Estimates, from a fitted model

Columns: ML-estimated v_T [km/sec]; ML-estimated atomic volume [Å³]
Tl0.8Cd0.2 | 0.74, 27
Ba2SbPt3 | 1.65, 24
Y4IrCo | 1.73, 24
Ge0.79Si0.21 | 3.34, 22
Zr1.12Rh0.1862Ir0.7938Sb0.9 | 2.56, 20
LaCo4Si3Sb9 | 2.88, 21
Eu2CuGe3 | 2.27, 23
C2/c I2O7 | 2.27, 14.4
LuNi0.93Fe0.07Sb | 2.57, 20